Machine-learning estimates, not calculations

estimated r2SCAN+rVV10 run on NbN (10-10) (P-6m2)/InGaO3 (0001) (P6_3/mmc) junction (remark: this method failed a lab check: work of separation) finished: work of separation = 0.97 J m-2
estimated r2SCAN+rVV10 run on AgBr (110) (Fm-3m)/ZnAl2Te4 (100) (I-4) junction finished: work of separation = 0.42 J m-2
estimated r2SCAN+rVV10 run on Pd (001)/Li2SiO3 (100) interface (remark: this method failed a lab check: a work of adhesion's change between two substrates) finished: work of separation = 0.67 J m-2
estimated r2SCAN+rVV10 run on TbHg (100) (Pm-3m)/SiO2 (100) (I-42d) junction (remark: this method failed a lab check: work of separation) finished: work of separation = 3.08 J m-2
estimated r2SCAN+rVV10 run on Ti3AlN (110) (Pm-3m)/ZrO2 (100) (P4_2/nmc) junction (remark: this method failed a lab check: work of separation) finished: work of separation = 2.7 J m-2
estimated r2SCAN+rVV10 run on V3Ge (111) (Pm-3n)/Si (111) (Fd-3m) junction (remark: this method failed a lab check: work of separation) finished: work of separation = 4.32 J m-2
estimated r2SCAN+rVV10 run on Ni3P (110) (I-4)/TbAs (100) (Fm-3m) junction finished: work of separation = 1.85 J m-2
estimated r2SCAN+rVV10 run on Cmcm HfGe2(001) on P-3m1 Sm2O2S(01-11) (remark: this method failed a lab check: work of separation) finished: work of separation = 1.4 J m-2
estimated r2SCAN+rVV10 run on Ga (001) (Cmce)/Ni3Sn4 (20-1) (C2/m) junction finished: work of separation = 1.83 J m-2
estimated r2SCAN+rVV10 run on TlCl (100) (Pm-3m)/Rb3AuO (110) (Pm-3m) junction finished: work of separation = 0.61 J m-2
estimated r2SCAN+rVV10 run on Cmcm YGe(001) on Fd-3m ZnCr2O4(100) (remark: this method failed a lab check: work of separation) finished: work of separation = 2.47 J m-2
estimated r2SCAN+rVV10 run on WC (10-10) (P-6m2)/CoGa3 (001) (P4_2/mnm) junction finished: work of separation = 3.83 J m-2
estimated r2SCAN+rVV10 run on Pnma Ni2Si(100) on P21/m Ta2Se3(10-1) finished: work of separation = 1.51 J m-2
estimated r2SCAN+rVV10 run on Co (0001)/YTaO4 (−111) interface (remark: this method failed a lab check: a work of adhesion's change between two substrates) finished: work of separation = 1.15 J m-2
estimated r2SCAN+rVV10 run on I41/amd HfSiO4(100) on P63/mmc TlInS2(0001) finished: work of separation = 0.3 J m-2
estimated r2SCAN+rVV10 run on Pd3Sn (110) (Pm-3m)/Ti5Se4 (100) (I4/m) junction finished: work of separation = 1.59 J m-2
estimated r2SCAN+rVV10 run on LiH (100) (Fm-3m)/Ga2AsP (001) (P-4m2) [zincblende (100)] junction finished: work of separation = 0.66 J m-2
estimated r2SCAN+rVV10 run on MnPt (001) (P4/mmm)/Pt (110) (Fm-3m) junction finished: work of separation = 5.06 J m-2
estimated r2SCAN+rVV10 run on F-43m SiC(110) on P21/c NdPO4(010) finished: work of separation = 1.14 J m-2
estimated r2SCAN+rVV10 run on Cmcm CrB(010) on Pnnm PtGe2(101) finished: work of separation = 3.62 J m-2
estimated r2SCAN+rVV10 run on Zr (0001)/bixbyite-structured In2O3 (110) interface (remark: this method failed a lab check: a work of adhesion's change between two substrates) finished: work of separation = 3.98 J m-2
estimated r2SCAN+rVV10 run on KAlF4 (001) (P4/mbm)/AlN (10-10) (P6_3mc) junction finished: work of separation = 0.37 J m-2
estimated r2SCAN+rVV10 run on TbAs (100) (Fm-3m)/Pd4Se (110) (P-42_1c) junction finished: work of separation = 2.4 J m-2
estimated r2SCAN+rVV10 run on Ni3B (010) (Pnma)/CdSe (10-10) (P6_3mc) junction (remark: this method failed a lab check: work of separation) finished: work of separation = 1.95 J m-2
estimated r2SCAN+rVV10 run on Ti5Si3 (10-10) (P6_3/mcm)/CsAu (110) (Pm-3m) junction (remark: this method failed a lab check: work of separation) finished: work of separation = 1.51 J m-2
estimated r2SCAN+rVV10 run on WC (11-20) (P-6m2)/MgO (100) (Fm-3m) junction (remark: this method failed a lab check: work of separation) finished: work of separation = 1.53 J m-2
estimated r2SCAN+rVV10 run on MoN (10-11) (P6_3mc)/Y3Ge4 (001) (Cmcm) junction finished: work of separation = 3.05 J m-2
estimated r2SCAN+rVV10 run on LaCu2 (10-10) (P6/mmm)/Ba2ZnBi2 (110) (Ibam) junction (remark: this method failed a lab check: work of separation) finished: work of separation = 1.02 J m-2
estimated r2SCAN+rVV10 run on Au (100) (Fm-3m)/Ru2Si (010) (Pnma) junction finished: work of separation = 3.11 J m-2
estimated r2SCAN+rVV10 run on PtGe2 (110) (Pnnm)/RuAl (111) (Pm-3m) junction finished: work of separation = 4.2 J m-2
estimated r2SCAN+rVV10 run on NdCd (100) (Pm-3m)/Pd (100) (Fm-3m) junction finished: work of separation = 4.62 J m-2
estimated r2SCAN+rVV10 run on Ca4P2O (001) (I4/mmm)/K2PtCl4 (001) (P4/mmm) junction finished: work of separation = 0.32 J m-2